Approximate values from a learned model for materials that may not exist (not simulated directly)

ML-DFT-r2SCAN run on Ag14Co2Zr2Mg22Ba7 (C2/m) finished: ε_1 at 633 nm = -11.7
ML-DFT-r2SCAN run on ZnAgIrMg (Pmmm) finished: ε_1 at 633 nm = -4.1
ML-DFT-r2SCAN run on CrUO3 (Pnma) finished: ε_1 at 633 nm = 4.3
ML-r2SCAN+rVV10 run on BaCa4Si2Bi6Pd10 (P-4m2) finished: ε_1 at 633 nm = -2.0
ML-DFT-r2SCAN run on Ag4Mg5 (C2/m) finished: ε_1 at 633 nm = -16.0
ML-DFT-r2SCAN run on Ba5Bi5O17 (Pnnm) finished: ε_1 at 633 nm = 5.2
ML-DFT-r2SCAN run on Pd13Cr3 (Amm2) finished: ε_1 at 633 nm = -9.9
ML-r2SCAN+rVV10 run on TiAlN2 (P4/nmm) finished: ε_1 at 633 nm = -0.5
ML-DFT-r2SCAN run on AlYSr (Cmcm) finished: ε_1 at 633 nm = -2.4
ML-DFT-r2SCAN run on Al8Cu2Pt (P6_3/m) finished: ε_1 at 633 nm = -13.5
ML-DFT-r2SCAN run on In4CuY (P-6m2) finished: ε_1 at 633 nm = -10.7
ML-DFT-r2SCAN run on In2Sr (I4/mcm) finished: ε_1 at 633 nm = -7.3
ML-r2SCAN+rVV10 run on Al5Au2Ca (Immm) finished: ε_1 at 633 nm = 6.3
ML-DFT-r2SCAN run on BaCu4SbAs2 (P4/mmm) finished: ε_1 at 633 nm = -1.4
ML-DFT-r2SCAN run on ZnAg2Tc (P-3m1) finished: ε_1 at 633 nm = -8.2
ML-DFT-r2SCAN run on Zr2ScMgN4 (Imma) finished: ε_1 at 633 nm = 2.1